At the ML-DD-RSH-CAM level, a carbon vacancy (V_C) in CdC4N2H4Cl2 (C2/m, #12) (remark: further charges may be stable) shows a transition level above valence band (+1/0) of 2.8 eV. According to ML-HSE, Rb3Sr2NpSe3O3 (P-1) has an estimated band gap of 2.3 eV. At the ML-r²SCAN+rVV10 level, Si0.59B0.41O0.568N0.818 glass (remark: a learned potential made the glass) shows a density of 2.5 g/cm³. At the ML-DD-RSH-CAM level, Br on S's site in BaPd2S4 (P21/m) (remark: further charges may be stable) shows a transition level above valence band (0/-1) of 1.4 eV.